| Compound | Space group | Functional | Result |
|---|---|---|---|
| YMn2RhPt2 | P-3m1, #164 | ML-r2SCAN | plasmonic figure of merit −ε′/ε″ at 633 nm 0.09 |
| Ti3SiB | Imma, #74 | ML-r2SCAN | vF,rms 2.82 ×10⁵ m/s |